Surrogate-model predictions for possibly hypothetical materials (not first-principles results).

ML-HSE06 hybrid DFT predicts that orthorhombic Cu₃SiO₃ in Pmma has an estimated VBM–CBM gap of 0.22 eV.
ML-HSE06 hybrid DFT predicts that tetragonal Y₂ZnAs₂Te in P4/nmm has an estimated VBM–CBM gap of 0.00 eV.
ML-HSE06 hybrid DFT predicts that monoclinic Rb₈Ba₂Be₃H₁₈ in P2₁ has an estimated VBM–CBM gap of 4.41 eV.
ML-HSE06 hybrid DFT gives triclinic Sn₇TiO₁₆ in P1 an estimated VBM–CBM gap of 3.34 eV.
ML-HSE06 hybrid DFT predicts that cubic Rb₂AgIrF₆ in Fm3̄m has an estimated VBM–CBM gap of 3.55 eV.
ML-HSE06 hybrid DFT gives SrNi5Se6 in C2/m an estimated VBM–CBM gap of 0.34 eV.
an ML model of an optimally tuned hybrid with spin-orbit coupling predicts that Rb22In3H5Se6Br8F12 in I-4 has an estimated VBM–CBM gap of 4.61 eV.
ML-HSE06 hybrid DFT gives monoclinic C₄H₁₂La₆O₄S₂ in C2/c an estimated VBM–CBM gap of 4.03 eV.
ML-HSE06 hybrid DFT gives monoclinic ZnGaSc₂SiN₅ in P2₁ an estimated VBM–CBM gap of 3.65 eV.
ML-G0W0 with spin-orbit coupling predicts that triclinic Cs₁₆KRb₇Bi₄As₄ in P1 has an estimated VBM–CBM gap of 0.99 eV.
ML-HSE06 hybrid DFT gives cubic CaCd₇O₈ in Fm3̄m an estimated VBM–CBM gap of 1.29 eV.
ML-HSE06 hybrid DFT predicts that orthorhombic SrZnF₄ in Cmc2₁ has an estimated VBM–CBM gap of 6.91 eV.
ML-HSE06 hybrid DFT predicts that CuGa3Se5 in P1 has an estimated VBM–CBM gap of 1.85 eV.
ML-HSE06 hybrid DFT gives Cd4Mn9O13 in R3m an estimated VBM–CBM gap of 1.20 eV.
ML-HSEsol gives Ga2GeS in I-42d an estimated VBM–CBM gap of 1.55 eV.
ML-HSE06 hybrid DFT predicts that Hg3P4Se3S3 in R-3m has an estimated VBM–CBM gap of 1.96 eV.
ML-HSE06 hybrid DFT predicts that monoclinic CoTiO₃ in Cc has an estimated VBM–CBM gap of 3.23 eV.
ML-G0W0 with spin-orbit coupling gives hexagonal CsRbAg₂Pt₆S₈ in P6/mmm an estimated VBM–CBM gap of 1.94 eV.
ML-DD-r2SCANH with spin-orbit coupling predicts that Li3Nb3SeO12 in R3 has an estimated VBM–CBM gap of 4.65 eV.
ML-HSE06 hybrid DFT predicts that monoclinic KRbSrCaAl₄F₁₈ in Cc has an estimated VBM–CBM gap of 9.40 eV.
ML-HSEsol gives orthorhombic Ba₃SrMnP₂S₁₂ in Pmc2₁ an estimated VBM–CBM gap of 2.13 eV.
ML-HSE06 hybrid DFT predicts that trigonal Rb₅TcO₄B₂ in P31m has an estimated VBM–CBM gap of 2.15 eV.
ML-HSE06 hybrid DFT gives CdSbBr in P21/m an estimated VBM–CBM gap of 1.20 eV.
ML-HSE06 hybrid DFT predicts that CsK2Mg3H3F6 in P2/m has an estimated VBM–CBM gap of 5.83 eV.